Predictions of a model fitted to DFT for materials that may not exist.

crystal & space group & case & functional & remark & result \\
\hline
FeSn on ZnSe(001) & - & - & ML-r2SCAN & - & energy per unit interface area 1.24 J m-2 \\
AgNdSe$_2$ & R$\bar{3}$m & (10$\bar{1}$1) facet & ML-r²SCAN+rVV10 & 4f levels left out & ionization potential (IP) 5.42 eV \\
C$_5$H$_4$IClO & I$\bar{4}$2m & - & ML-r²SCAN+rVV10 & - & ΔE$_f$ -0.13 eV atom⁻¹ \\
AgGaGeS4 & I-4 & Fe on Ga's site & ML-HSE06 & further charges may be stable & ε(1-/0) − E$_v$ 1.40 eV \\